Surrogate-model predictions

ML-r²SCAN+rVV10 predicts that Pm-3m TmIn3(110) on a Fm-3m SnF3(100) substrate (remark: this method failed a lab check: work of separation) has an ideal work of separation (W_sep) of 1.9 J/m².